Machine-learning estimates, not calculations

Within ML-r²SCAN+rVV10, the ZrSi2 (001)/InSbS3 (001) interface (remark: this method failed a lab check: work of separation) is found to have an ideal work of separation (W_sep) of 0.9 J m⁻². Within ML-r²SCAN+rVV10, the Y2BiO2 (101)/Co2MnSi (111) interface is found to have an ideal work of separation (W_sep) of 2.2 J m⁻². the WSi2 (110)/Mn2Au (001) interface was studied in ML-r²SCAN+rVV10, where its ideal work of separation (W_sep) equals 3.3 J m⁻². Within ML-r²SCAN+rVV10, the BaMg2P2 (10-11)/Sc4C3 (110) interface is found to have an ideal work of separation (W_sep) of 1.4 J m⁻². Sb(0001) on Y-ended YB2(11−21) (aluminium diboride structure) was studied in ML-r²SCAN+rVV10 (remark: this method has passed no lab check, and failed one on pairs that react), where its separation work equals 1.4 J m⁻². the ZrB2 (10-11)/Ti6O (0001) interface was studied in ML-r²SCAN+rVV10, where its ideal work of separation (W_sep) equals 4.5 J m⁻². Within ML-r²SCAN+rVV10, Pbcn Mo2C(111) on Pnma CaH2(100) (remark: this method failed a lab check: work of separation) is found to have an ideal work of separation (W_sep) of 2.2 J m⁻². the KTbS2 (0001)/Mg3Sb2 (0001) interface was studied in ML-r²SCAN+rVV10, where its ideal work of separation (W_sep) equals 0.6 J m⁻². the YRh2 (100)/LuRh2 (100) interface was studied in ML-r²SCAN+rVV10, where its ideal work of separation (W_sep) equals 4.7 J m⁻². the HfB2 (0001)/Zn2SnO4 (101) [spinel (111)] interface was studied in ML-r²SCAN+rVV10 (remark: this method failed a lab check: work of separation), where its ideal work of separation (W_sep) equals 3.2 J m⁻². Within ML-r²SCAN+rVV10, P63/mmc Tl(10-10) on Fm-3m Cu(100) is found to have an ideal work of separation (W_sep) of 1.8 J m⁻². Within ML-r²SCAN+rVV10, the CaI2 (0001)/ZnSe (111)B interface is found to have an ideal work of separation (W_sep) of 0.2 J m⁻². Pm-3m HfRu(110) on P3m1 CuScS2(11-20) was studied in ML-r²SCAN+rVV10 (remark: this method failed a lab check: work of separation), where its ideal work of separation (W_sep) equals 2.1 J m⁻². Within ML-r²SCAN+rVV10, the Mo3Ge (100)/Ca4P2O (001) interface (remark: this method failed a lab check: work of separation) is found to have an ideal work of separation (W_sep) of 1.8 J m⁻². Within ML-r²SCAN+rVV10, the CuS (0001)/CaMg2As2 (10-11) interface (remark: this method failed a lab check: work of separation) is found to have an ideal work of separation (W_sep) of 1 J m⁻². the NbGe2 (10-10)/LaRh (010) interface was studied in ML-r²SCAN+rVV10, where its ideal work of separation (W_sep) equals 2.6 J m⁻².